TaSi2 contact to H-terminated diamond(001) | ML-r²SCAN with HSE06 band edges (remark: this method failed a lab check) | electron barrier: 4.91 eV
Rh [Fm-3m], dilute Al solute | ML-r²SCAN | heat of solution from its element: -2.01 eV
Pd2Si on InP(110) | ML-r²SCAN | interface energy: 0.87 J/m²
Nb2AlNi9Pt5 [Pmm2], (110) surface | ML-RPBE | adsorption energy of CO by RPBE: -1.55 eV